Predictions of a model fitted to DFT for materials that may not exist.

formula	space group	functional	ε_inf
C10H14CdN4O4	No. 2	ML-r2SCAN and HSE06	2.62
RbFe2S3	No. 63	ML-hybrid DFT (HSE06)	5.17